Output of a DFT surrogate

interface between tin(100) and iridium monosilicide (010) (MnP structure) by ML-r²SCAN+rVV10 (remark: this method failed a lab check) -> ideal work of separation 2.16 J/m²